Neither calculated nor measured, every value below is a machine-learned model's estimate of what the named method would find. Some random noise has been added.

For interstitial Co at the plane of contact between chromium and silicon(100) (remark: an idealized interface), we find the ML-predicted r²SCAN segregation energy per atom (most stable interface position minus a position inside the semiconductor) to be -2.3 eV.
Note that the ML-predicted HSE06 binding energy (positive if they attract) (between neutral defects) for the As_O-Zrᵢ complex in theta-aluminum oxide is 5.51 eV.
The table lists the ML-predicted HSE06 E_b (neutral defects, positive if bound) for the O-Mg pair (OGe–MgGe) in Ge as 2.9 eV.
Checked the ML-predicted r²SCAN work of separation (relaxed, with the impurity staying on whichever surface gives the lower energy) for a layer of Al3Sc(111) on a substrate of titanium disilicide (010) (C49 structure) with Cl at a dose of 3.5e14 cm^-2 sandwiched between them (remark: not checked against measurements) and got 0.5 J/m2.
For the Be-on-Ge substitution sitting between the a-SiO2 film and the germanium(100) surface (remark: an idealized interface; a learned potential made the glass), the interfacial segregation energy at the ML-predicted r²SCAN level of theory is -2.5 eV.
The ML-predicted r2SCAN+rVV10 relaxed work of separation for the palladium(111)/iridium oxide (101) (rutile structure) boundary decorated with H at 0.47 monolayer coverage (remark: this method has passed no lab check, and failed one on pairs that react) is 1.7 J/m2.
For the E<sub>b</sub> (positive means attraction) for neutral pair from neutral constituents for the N–Zn complex (N<sub>i</sub>–Zn<sub>Si</sub>) in zinc-blende Si<sub>0.5</sub>Ge<sub>0.5</sub> (F-43m, an ordered alloy), the ML-predicted HSE06 value is 0.94 eV.
Modelling the palladium(001)/molybdenum monocarbide (10-10) (tungsten carbide structure) stack with O at 0.70 monolayer coverage between the layers (remark: not checked against measurements) with ML-predicted r²SCAN, one finds that the interfacial work of separation (both surfaces relaxed, impurity retained by the one that binds it more strongly) is 1.0 J/m2.
The entry for palladium(001) on molybdenum dioxide (100) (tugarinovite structure) with O at a coverage of 0.30 ML where the two meet (remark: not checked against measurements) records the ML-predicted r²SCAN work of separation after relaxation as about 0.92 J/m2.
For a system consisting of a layer of silver(111) on a substrate of dititanium nitride (101) (anti-rutile structure) with 4.4e14 atoms/cm² of O sandwiched between them (remark: not checked against measurements), the ML-predicted r²SCAN interfacial work of separation is 1.2 J/m2.
The E_b for neutral pair from neutral constituents (energy released on pairing) obtained with ML-predicted HSE06 for Na on Ga's site next to interstitial Au in CuAu-I ordered InGaAs2 (P-4m2, an ordered alloy) is about 1.7 eV.
Entry for the Ga2TeV complex in germanium (remark: all defects neutral): ML-predicted HSE06 total cluster binding energy = about 3.7 eV.
The ML-predicted HSE06 prediction for the pair binding strength (energy by which the neutral pair lies below its separate neutral constituents) of substitutional Si on the W site and an adsorbed Cu atom side by side in 1L-WSe2 is 2.63 eV.
The predicted pairing energy (isolated neutral defects minus neutral pair, positive if bound) for an added Fe atom on top of the layer in the first coordination shell of a single Cr atom replacing W in 1L-WS2, using ML-predicted HSE06, is 2.2 eV.
